Formula; Method; Remark; Result
GaP/Cd0.1875Zn0.8125S heterojunction, strained to GaP (001); ML-HSE06 + SOC; this method failed a lab check; barrier height for holes going from GaP to Zn0.8125Cd0.1875S 0.97 eV
In0.6875Ga0.3125As0.25P0.75/Ga0.625In0.375P heterojunction, strained to GaAs (110); ML-HSE06 + SOC; this method failed a lab check; barrier height for holes going from In0.6875Ga0.3125As0.25P0.75 to In0.375Ga0.625P 0.28 eV